ML-r2SCAN with HSE06 band edges predicts that nitrogen replacing oxygen (N<sub>O</sub>) in Bi2 O5 Sr2 [P2<sub>1</sub>/m] (in the growth regime where the defect forms most readily) (remark: further charges may be stable) has a defect formation energy with E<sub>F</sub> halfway between the VBM and CBM of 3.1 eV.
ML-r²SCAN gives a largely disordered MgNi gate electrode on amorphous ZrO<sub>2</sub> (remark: a learned potential made the glass) an unrelaxed W<sub>ad</sub> of 3.2 J m-2.
ML-r2SCAN+U gives Cr2 Fe1 Mg1 O7 [P1] an effective mass of a hole (m*<sub>h</sub>) of 6 m_0.
ML-r2SCAN+rVV10 predicts that C13H14Cl2S2Zn [P21/m] has a K<sub>0</sub> of 12 GPa.